Machine-learning estimates, not calculations

## PdAs<sub>2</sub>(110)/Ta<sub>6</sub>S(100) junction
ML-estimated r²SCAN+rVV10 results
ideal work of separation: 2.8 J m⁻²

## NiAl(111)/Sc<sub>2</sub>O<sub>2</sub>S(0001) junction
ML-estimated r²SCAN+rVV10 results
remark: this method failed a lab check: work of separation
ideal work of separation: 1.3 J m⁻²

## Pnma GdScO3(100) on P212121 BaSiO3(001)
ML-estimated r²SCAN+rVV10 results
ideal work of separation: 1.2 J m⁻²

## Ga(001)/TaN(11-20) [P-6m2] junction
ML-estimated r²SCAN+rVV10 results
ideal work of separation: 2.7 J m⁻²

## In(110)/TlBiTe<sub>2</sub>(10-14) junction
ML-estimated r²SCAN+rVV10 results
remark: this method failed a lab check: work of separation
ideal work of separation: 0.6 J m⁻²

## Pd<sub>3</sub>S(110)/La<sub>3</sub>TaO<sub>7</sub>(001) junction
ML-estimated r²SCAN+rVV10 results
remark: this method failed a lab check: work of separation
ideal work of separation: 1.1 J m⁻²

## Fm-3m YP(100) on I-4 Ni3P(100)
ML-estimated r²SCAN+rVV10 results
ideal work of separation: 2.3 J m⁻²

## VB<sub>2</sub>(10-11)/Ag<sub>3</sub>Sn(100) junction
ML-estimated r²SCAN+rVV10 results
ideal work of separation: 1.8 J m⁻²

## ScPd<sub>3</sub>(110)/InGaSb<sub>2</sub>(100) [zincblende (110)] junction
ML-estimated r²SCAN+rVV10 results
remark: this method failed a lab check: work of separation
ideal work of separation: 2.3 J m⁻²

## Co<sub>2</sub>MnGe(100)/TiIr<sub>3</sub>(110) junction
ML-estimated r²SCAN+rVV10 results
ideal work of separation: 5.5 J m⁻²

## CoAl(110)/W<sub>2</sub>C(101) interface
ML-estimated r²SCAN+rVV10 results
remark: this method has passed no lab check, and failed one on pairs that react
ideal work of separation: 3.7 J m⁻²

## Sr(111)/Y<sub>2</sub>SiO<sub>5</sub>(001) interface
ML-estimated r²SCAN+rVV10 results
remark: this method failed a lab check: a work of adhesion's change between two substrates
ideal work of separation: 1 J m⁻²

## P-31m Ta2N(0001) on I4/mcm W5Si3(101)
ML-estimated r²SCAN+rVV10 results
ideal work of separation: 5.4 J m⁻²

## Zr(0001)/BaWO<sub>4</sub>(101) interface
ML-estimated r²SCAN+rVV10 results
remark: this method failed a lab check: a work of adhesion's change between two substrates
ideal work of separation: 1 J m⁻²

## LaSF(001)/NaI(100) junction
ML-estimated r²SCAN+rVV10 results
ideal work of separation: 0.2 J m⁻²

## ZnAl<sub>2</sub>S<sub>4</sub>(110)/Ge(110) junction
ML-estimated r²SCAN+rVV10 results
ideal work of separation: 0.9 J m⁻²

## Pb(111)/anatase-type TiO<sub>2</sub>(101) interface
ML-estimated r²SCAN+rVV10 results
remark: this method failed a lab check: a work of adhesion's change between two substrates
ideal work of separation: 0.4 J m⁻²

## R-3 La4Ti3O12(0001) on P42/mnm MgF2(101)
ML-estimated r²SCAN+rVV10 results
ideal work of separation: 0.8 J m⁻²

## Re(0001)/Pd<sub>2</sub>Si(10-10) junction
ML-estimated r²SCAN+rVV10 results
ideal work of separation: 3.9 J m⁻²

## Fm-3m Na2Te(110) on Ama2 Sr2SnS4(100)
ML-estimated r²SCAN+rVV10 results
ideal work of separation: 0.4 J m⁻²

## Pt<sub>2</sub>Ge(10-11)/cubic TaN(100) junction
ML-estimated r²SCAN+rVV10 results
ideal work of separation: 2.5 J m⁻²

## NbSb<sub>2</sub>(001)/ScTaO<sub>4</sub>(110) junction
ML-estimated r²SCAN+rVV10 results
remark: this method failed a lab check: work of separation
ideal work of separation: 1.5 J m⁻²

## TiSe<sub>2</sub>(0001)/Nb<sub>2</sub>AlC(0001) junction
ML-estimated r²SCAN+rVV10 results
ideal work of separation: 2.7 J m⁻²

## TaTe<sub>4</sub>(100)/ErSb(100) junction
ML-estimated r²SCAN+rVV10 results
ideal work of separation: 0.6 J m⁻²